Surrogate-model predictions

ML-estimated HSE06 run on monoclinic HfO2, nearest-neighbour configuration of one Re atom in place of a host Hf atom and one Na atom in an interstitial position finished: binding energy for E_F pinned at the conduction band's bottom = 0.89 eV
ML-HSE06 run on wurtzite GaN, nearest-neighbor pair of a N_i interstitial and Hf replacing a Ga atom finished: binding energy associated with Hf_Ga(+1) + N_i(0) → Hf_Ga–N_i(+1) = 0.57 eV